- CuLaRh [P-3m1]: ML-r²SCAN+rVV10 plasma frequency ωp 3.40 eV
- V(110) on HfSi2(111) (C49 structure): ML-r²SCAN+rVV10 (remark: this method failed a lab check) ideal work of separation 4.15 J m-2